## Sb2Ir3B5 (space group #44)
ML-r2SCAN results
imaginary part of the dielectric function at 633 nm: 17

## Ni4V3Lu (space group #166)
ML-r2SCAN results
imaginary part of the dielectric function at 633 nm: 24

## Y7NiS5 (space group Cmcm)
ML-r2SCAN results
imaginary part of the dielectric function at 633 nm: 8

## Co4GdN (space group #191)
ML-r2SCAN results
imaginary part of the dielectric function at 633 nm: 23

## YMn5Al7 (space group Imm2)
ML-r2SCAN results
imaginary part of the dielectric function at 633 nm: 20

## Au5Mo2Si (space group #55)
ML-r2SCAN results
imaginary part of the dielectric function at 633 nm: 21

## RuTi2B2 (space group #6)
ML-r2SCAN results
imaginary part of the dielectric function at 633 nm: 27

## PMgGa (space group #189)
ML-r2SCAN results
imaginary part of the dielectric function at 633 nm: 13